Formula  Space group  Case  Theory  Remark  Result
silver cadmium indium sulfide AgCd2InS4  I-42m  point defect V_Cd, in the growth that favours it most  ML-r2SCAN with HSE06 band edges  further charges may be stable  formation energy (EF = Eg/2) 1.9 eV
CeNiGa3 intermetallic  Cmmm  (230) face  ML-RPBE  -  adsorption energy of atomic oxygen at the GGA-RPBE level -1.5 eV